Estimates, from a fitted model

Columns: ML-estimated formation enthalpy [eV/atom]; ML-estimated volume per atom [Å³]; ML-estimated incompressibility [gigapascals]; ML-estimated highest Γ-point phonon frequency [cm⁻¹]
Tb₂Zr₃Ag₂Ge₂C₃ = -0.74 16.9 126 600
Na₂Y₂ (Immm, No. 71) = 0.06 36 21.4 170
LiZnF3 = -2.9 10.3 79 550
MgMn₂ = 0.00 15.2 84 320
YSiNi₂ = -0.72 15.6 118 350
Mn₀.₀₄Rh₀.₉₆N₀.₉₁ = 0.04 10.3 275 630
Te₀.₉₈Se₀.₀₂ = -0.02 34 19.5 150
Tl2SiO3 = -1.9 18.4 30.9 900